# Properties predicted by machine learning for known or invented materials

ML-r²SCAN+rVV10 run on C8H9BrOS [P-1] finished: me* = 4.4 m_0
an ML model of a dielectric-dependent hybrid + SOC run on La0.5Y0.5Al0.5Ga0.5O3–Ba0.5Sr0.5Hf0.25Ti0.75O3 heterointerface, pseudomorphic on BaTi0.5Ge0.5O3(001) (remark: this method failed a lab check) finished: conduction band discontinuity ΔEc (positive if higher in Ba0.5Sr0.5Hf0.25Ti0.75O3) = -2.93 eV
ML-r²SCAN+rVV10 with HSE06 band edges run on rock-salt LiI(100) deposited on rhombohedral BiI3(01-12) finished: valence band discontinuity ΔEv (positive if higher in LiI) = 0.33 eV
an ML model of a dielectric-dependent hybrid + SOC run on PbZrO3/Ba0.5Sr0.5ZrO3 on Ba0.5Sr0.5Zr0.25Sn0.75O3(001) (remark: this method failed a lab check) finished: valence band discontinuity ΔEv (positive if higher in PbZrO3) = 1.20 eV
ML-r2SCAN run on Ca2Al2CoPdPtRh [P3m1] finished: shear modulus μ = 39.8 GPa
ML-r2SCAN run on Zr3Au/BeTe(110) metal-semiconductor junction finished: areal energy density of the interface = 0.18 J/m^2
ML-r²SCAN+rVV10 run on Ru(0001) on a wurtzite-structured BeO(10−10) substrate (remark: this method failed a lab check) finished: W_sep = 0.91 J/m^2
ML-r2SCAN run on Ga2Zr3N6 [C2/m], (131) surface finished: ionization potential = 4.59 eV